# Values estimated by a neural network for materials that may not exist (not simulated directly)

β-Al0.75In0.5Ga0.75O3/β-(In0.125Ga0.875)2O3 heterostructure, pseudomorphic on β-Al0.5In0.25Ga1.25O3(−201)
functional: an ML model of a dielectric-dependent hybrid + spin-orbit coupling
remark: this method failed a lab check
hole barrier from β-Al0.75In0.5Ga0.75O3 into β-In0.25Ga1.75O3: 0.14 eV

LaAl0.75Sc0.25O3/La0.5Bi0.5Al0.25Sc0.75O3 heterostructure, pseudomorphic on SrTiO3(001)
functional: an ML model of a dielectric-dependent hybrid + spin-orbit coupling
remark: this method failed a lab check
hole barrier from LaAl0.75Sc0.25O3 into La0.5Bi0.5Al0.25Sc0.75O3: -0.90 eV

Ca0.5Pb0.5SnO3/BaSn0.75Ge0.25O3 heterostructure, pseudomorphic on KTaO3(001)
functional: an ML model of a dielectric-dependent hybrid + spin-orbit coupling
remark: this method failed a lab check
hole barrier from Ca0.5Pb0.5SnO3 into BaSn0.75Ge0.25O3: 1.11 eV

AgNbO3/AgSbO3 on SrTiO3(001)
functional: an ML model of a dielectric-dependent hybrid + spin-orbit coupling
remark: this method failed a lab check
hole barrier from AgNbO3 into AgSbO3: 0.23 eV

PbSnO3/Ba0.5Pb0.5HfO3 heterostructure, pseudomorphic on AgNbO3(001)
functional: an ML model of a dielectric-dependent hybrid + spin-orbit coupling
remark: this method failed a lab check
hole barrier from PbSnO3 into Ba0.5Pb0.5HfO3: -0.08 eV

β-AlGaO3/β-Al0.5In0.5GaO3 heterostructure, pseudomorphic on β-AlIn0.25Ga0.75O3(001)
functional: an ML model of a dielectric-dependent hybrid + spin-orbit coupling
remark: this method failed a lab check
hole barrier from β-AlGaO3 into β-Al0.5In0.5GaO3: -0.38 eV

SrHfO3/KTaO3 heterostructure, pseudomorphic on SrHfO3(001)
functional: an ML model of a dielectric-dependent hybrid + spin-orbit coupling
remark: this method failed a lab check
hole barrier from SrHfO3 into KTaO3: -0.52 eV

BiScO3/SrHfO3 heterostructure, pseudomorphic on KNbO3(001)
functional: an ML model of a dielectric-dependent hybrid + spin-orbit coupling
remark: this method failed a lab check
hole barrier from BiScO3 into SrHfO3: 1.27 eV

LaInO3/La0.5Y0.5ScO3 heterostructure, pseudomorphic on NaNbO3(001)
functional: an ML model of a dielectric-dependent hybrid + spin-orbit coupling
remark: this method failed a lab check
hole barrier from LaInO3 into La0.5Y0.5ScO3: 0.26 eV

YInO3/PbHfO3 on K0.5Ag0.5SbO3(001)
functional: an ML model of a dielectric-dependent hybrid + spin-orbit coupling
remark: this method failed a lab check
hole barrier from YInO3 into PbHfO3: -0.58 eV

β-Al1.25In0.25Ga0.5O3/β-(Al0.125Ga0.875)2O3 heterostructure, pseudomorphic on β-Al0.75Ga1.25O3(−201)
functional: an ML model of a dielectric-dependent hybrid + spin-orbit coupling
remark: this method failed a lab check
hole barrier from β-Al1.25In0.25Ga0.5O3 into β-Al0.25Ga1.75O3: -0.04 eV

Ca0.5Pb0.5Sn0.75Ti0.25O3/PbZrO3 on KNbO3(001)
functional: an ML model of a dielectric-dependent hybrid + spin-orbit coupling
remark: this method failed a lab check
hole barrier from Ca0.5Pb0.5Sn0.75Ti0.25O3 into PbZrO3: 0.08 eV

β-(Al0.25Ga0.75)2O3/β-AlIn0.5Ga0.5O3 heterostructure, pseudomorphic on β-Al1.25Ga0.75O3(−201)
functional: an ML model of a dielectric-dependent hybrid + spin-orbit coupling
remark: this method failed a lab check
hole barrier from β-Al0.5Ga1.5O3 into β-AlIn0.5Ga0.5O3: -0.35 eV

SrSn0.5Ge0.5O3/BiScO3 on AgTaO3(001)
functional: an ML model of a dielectric-dependent hybrid + spin-orbit coupling
remark: this method failed a lab check
hole barrier from SrSn0.5Ge0.5O3 into BiScO3: -1.36 eV

β-AlIn0.25Ga0.75O3/β-Al1.25In0.25Ga0.5O3 heterostructure, pseudomorphic on β-Al0.5In0.25Ga1.25O3(−201)
functional: an ML model of a dielectric-dependent hybrid + spin-orbit coupling
remark: this method failed a lab check
hole barrier from β-AlIn0.25Ga0.75O3 into β-Al1.25In0.25Ga0.5O3: 0.08 eV

BiInO3/NaNbO3 heterostructure, pseudomorphic on PrScO3(001)
functional: an ML model of a dielectric-dependent hybrid + spin-orbit coupling
remark: this method failed a lab check
hole barrier from BiInO3 into NaNbO3: 0.55 eV